Properties predicted by machine learning for real and hypothetical materials

Calculations on In₂BiS₄ in P4/nnc with ML-r²SCAN+rVV10 and r²SCAN yield a binding energy of the electron polaron of 37 meV.
Calculations on Ga₃KFr₂F₁₂ in R3̄m with ML-DFT (r2SCAN) yield a binding energy of the electron polaron of 175 meV.
Calculations on SiSn2GeS8 in C222 with ML-r²SCAN+rVV10 and r²SCAN yield a binding energy of the electron polaron of 30 meV.
With ML-r²SCAN+rVV10 and r²SCAN, we obtain for GaKI₄ in Pnna a binding energy of the electron polaron of 46 meV.
With ML-DFT (r2SCAN), we obtain for KGeIO₆ in P312 a binding energy of the electron polaron of 147 meV.
With ML-DFT (r2SCAN), we obtain for Ca(ClO3)2 in C2/c a binding energy of the electron polaron of 275 meV.
Calculations on Sr₂LiSiO₄F in P2₁/m with ML-DFT (r2SCAN) yield a binding energy of the electron polaron of 175 meV.
Calculations on Cd2TeS in Cm with ML-DFT (r2SCAN) yield a binding energy of the electron polaron of 10 meV.
With ML-DFT (r2SCAN), we obtain for ZnCaAs₂O₇ in P1̄ a binding energy of the electron polaron of 127 meV.
Calculations on SrBiSbO6 in P-31c with ML-DFT (r2SCAN) yield a binding energy of the electron polaron of 108 meV.
With ML-r²SCAN+rVV10 and r²SCAN, we obtain for In₂Cu₂Te₃S in C2 a binding energy of the electron polaron of 3 meV.
With ML-r²SCAN+rVV10 and r²SCAN, we obtain for Nb3TeI7 in P3m1 a binding energy of the electron polaron of 7 meV.